| compound | symmetry | functional | static dielectric constant ε<sub>0</sub> |
|---|---|---|---|
| Sc<sub>2</sub>TeO<sub>5</sub> | P1 | ML-r2SCAN and r2SCAN+rVV10 | 14.3 |
| In7SiCAs7S32 | P1 | ML-r2SCAN and r2SCAN+rVV10 | 9.8 |
| Fe<sub>2</sub>(HPO<sub>3</sub>)F<sub>2</sub> | Pnma | ML-r2SCAN+U and HSE06 | 6.7 |
| Cs<sub>2</sub>MoO<sub>4</sub> (caesium molybdate) | Pnma | ML-r2SCAN+U, with HSE06's ε∞ | 7.3 |
| Cd<sub>3</sub>MnTe<sub>4</sub> | I-42m | ML-r2SCAN, with PBEsol+U's ε∞ | 10.9 |
| HoOF (holmium oxyfluoride) | P4/nmm | ML-r2SCAN | 14.8 |
| Pb<sub>2</sub>As<sub>3</sub>O<sub>6</sub>Cl | Pnma | ML-r2SCAN | 17.6 |
| CsPt2S3 | R-3m | ML-r2SCAN | 9.8 |
| TlNiVBr6 | C2 | ML-r2SCAN+U+rVV10 and HSE06 | 9.1 |
| CoAlS<sub>3</sub> | Pnma | ML-r2SCAN+rVV10 | 9.3 |
| Ho<sub>11</sub>Nb<sub>3</sub>O<sub>24</sub> | P1 | ML-r2SCAN | 21.1 |
| Ba2(NO3)(OH)3 | P-62m | ML-r2SCAN | 8.7 |
| Be<sub>2</sub>SnSiP<sub>4</sub> | Cmc2<sub>1</sub> | ML-r2SCAN | 11.2 |
| Rb<sub>10</sub>LaCuAs<sub>3</sub>O<sub>15</sub> | C2/m | ML-r2SCAN | 9.3 |
| NiFeO(BO<sub>3</sub>) | Pnma | ML-r2SCAN+U and HSE06 | 11.6 |
| herderite (CaBe(PO<sub>4</sub>)F) | - | ML-r2SCAN | 7.5 |
| SrAcGaTiO<sub>6</sub> | F-43m | ML-r2SCAN | 41.0 |
| CaMn<sub>2</sub>(P<sub>2</sub>O<sub>7</sub>)<sub>2</sub> | P-1 | ML-r2SCAN+U and HSE06 | 8.3 |
| ErCrO4 | I4122 | ML-r2SCAN+U and HSE06 | 13.4 |
| PbSn3O8 | C2/c | ML-r2SCAN | 13.1 |
| Ra<sub>2</sub>SrAl<sub>2</sub>P<sub>4</sub> | C2/m | ML-r2SCAN and r2SCAN+rVV10 | 16.0 |
| AlGaAg2S4 | Pmn21 | ML-r2SCAN and r2SCAN+rVV10 | 8.2 |
| CuScF<sub>2</sub> | R3m | ML-r2SCAN and r2SCAN+rVV10 | 14.0 |
| YHfMg<sub>6</sub>NbN<sub>8</sub> | P6<sub>4</sub>22 | ML-r2SCAN | 31.9 |